BaLa2MgO5 (Immm) by ML-r²SCAN -> energy of cohesion 6.20 eV/atom
C15H10PaFO2Te (P-1) by ML-r2SCAN+rVV10 -> energy of cohesion 5.51 eV/atom
La2Co3MnGe4 (P-4m2) by ML-r²SCAN -> energy of cohesion 4.58 eV/atom
Sr3Zr2ThN6 (C2/m) by ML-r²SCAN -> energy of cohesion 5.81 eV/atom